MoO is characterized by a room-temperature ML-estimated thermal conductivity k of 14 W/(m K). Mn0.9506Mg0.0294Fe2.01O4 is characterized by a room-temperature ML-estimated thermal conductivity k of 7.1 W/(m K).